Output of a DFT surrogate for real and hypothetical materials (not calculations):

single-layer PbI₂/Pt(100); ML-r2SCAN+rVV10; unrelaxed work of adhesion: 1.54 J m-2
single-layer SnSe₂/Fe(110); ML-r2SCAN+rVV10; unrelaxed work of adhesion: 5.06 J m-2
monolayer GaTe on As(0001); ML-r2SCAN+rVV10; unrelaxed work of adhesion: 0.21 J m-2
single-layer SnSe/Ir(100); ML-r2SCAN+rVV10; unrelaxed work of adhesion: 2.93 J m-2
single-layer GaTe/CoSi₂(111); ML-r2SCAN+rVV10; unrelaxed work of adhesion: 0.33 J m-2
single-layer ZrNCl/Ti₃C₂Cl₂; ML-r2SCAN+rVV10; unrelaxed work of adhesion: 0.23 J m-2
single-layer GeSe/Ru(101̄1); ML-r2SCAN+rVV10; unrelaxed work of adhesion: 3.70 J m-2
single-layer GeSe/Cu(100); ML-r2SCAN+rVV10; unrelaxed work of adhesion: 1.34 J m-2
single-layer GeS/Pb(110); ML-r2SCAN+rVV10; unrelaxed work of adhesion: 0.48 J m-2
single-layer BiOI/TiSe₂; ML-r2SCAN+rVV10; unrelaxed work of adhesion: 0.24 J m-2
monolayer ZrS3 on PtTe2; ML-r2SCAN+rVV10; unrelaxed work of adhesion: 0.30 J m-2
single-layer MoSe₂/CoSi₂(111); ML-r2SCAN+rVV10; unrelaxed work of adhesion: 0.40 J m-2
single-layer SnO/As(0001); ML-r2SCAN+rVV10; unrelaxed work of adhesion: 0.22 J m-2
single-layer InSe/RhTe₂; ML-r2SCAN+rVV10; unrelaxed work of adhesion: 0.29 J m-2
monolayer PtS2 on NbN(100); ML-r2SCAN+rVV10; unrelaxed work of adhesion: 1.98 J m-2
single-layer SnS₂/Mg(0001); ML-r2SCAN+rVV10; unrelaxed work of adhesion: 7.94 J m-2